Surrogate-model predictions

| crystal | method | remark | work of separation [J m⁻²] |
|---|---|---|---|
| P63mc CuI(10-10) on P-3m1 AgScSe2(10-14) | surrogate r²SCAN+rVV10 | - | 0.31 |
| I4_122 CdAs2 (100) on a C2/c Ta2O5 (100) substrate | surrogate r²SCAN+rVV10 | - | 0.64 |
| I4/mmm Mn3Ga (001) on a Fm-3m Ni (111) substrate | surrogate r²SCAN+rVV10 | - | 4.22 |
| Fm-3m Pt(111) on R-3m RbLuO2(10-14) | surrogate r²SCAN+rVV10 | this method failed a lab check: work of separation | 1.16 |
| Pbcn V2C (110) on a R-3m GaGeTe (0001) substrate | surrogate r²SCAN+rVV10 | this method failed a lab check: work of separation | 2.26 |
| Cmcm YSi(001) on P63/mmc Tb(0001) | surrogate r²SCAN+rVV10 | - | 2.29 |
| Pm-3n Mo3Ge(110) on Pm-3m Ti3AlC(100) | surrogate r²SCAN+rVV10 | - | 4.24 |
| P6_3/mmc Hf (0001) on a Pnma BaI2 (100) substrate | surrogate r²SCAN+rVV10 | this method failed a lab check: work of separation | 0.89 |
| P-6m2 WC(11-20) on Pmmn Ag3Sn(001) | surrogate r²SCAN+rVV10 | - | 2.45 |
| Im-3m V (110) on an Amm2 BaTiO3 (100) substrate | surrogate r²SCAN+rVV10 | this method failed a lab check: work of separation | 3.25 |
| Pnma TiSi (001) on an I4/mmm Mn3Ga (001) substrate | surrogate r²SCAN+rVV10 | - | 3.15 |
| Fm-3m Al (111) on a R-3 CaSnO3 (0001) substrate | surrogate r²SCAN+rVV10 | this method failed a lab check: work of separation | 0.64 |
| R-3m B6O (0001) on a P4_2/mnm ZnF2 (101) substrate | surrogate r²SCAN+rVV10 | - | 2.41 |
| Fm-3m ThSe (100) on an I-42d CuAlS2 (110) substrate | surrogate r²SCAN+rVV10 | this method failed a lab check: work of separation | 0.78 |
| P4_2/mnm TaO2 (101) on a R-3m B13C2 (01-12) substrate | surrogate r²SCAN+rVV10 | - | 3.56 |
| Pm-3m Pd3Sn (110) on a Fm-3m Cs2PtCl6 (110) substrate | surrogate r²SCAN+rVV10 | this method failed a lab check: work of separation | 0.66 |
| C2/c Ta6S (100) on a Pm-3m TiRe (110) substrate | surrogate r²SCAN+rVV10 | - | 4.45 |
| I4/mcm Pt3Ge (101) on an Im-3m Ta (100) substrate | surrogate r²SCAN+rVV10 | - | 4.95 |
| Fm-3m NbC (100) on a F-43m CdTe (110) substrate | surrogate r²SCAN+rVV10 | this method failed a lab check: work of separation | 0.65 |
| P21/c Pd7Se2(001) on Fm-3m CaO(100) | surrogate r²SCAN+rVV10 | this method failed a lab check: work of separation | 0.91 |
| Pnma Cr3C (010) on a P312 SrGeTeO6 (11-20) substrate | surrogate r²SCAN+rVV10 | this method failed a lab check: work of separation | 3.98 |
| F-43m BP (110) on a P-3m1 HfS2 (0001) substrate | surrogate r²SCAN+rVV10 | - | 0.29 |
| Al(001) on TiSi2(111) (C49 structure) | surrogate r²SCAN+rVV10 | this method has passed no lab check, and failed one on pairs that react | 1.9 |
| Pa-3 CuS2 (100) on a Pm-3m ScRh3 (100) substrate | surrogate r²SCAN+rVV10 | - | 3.08 |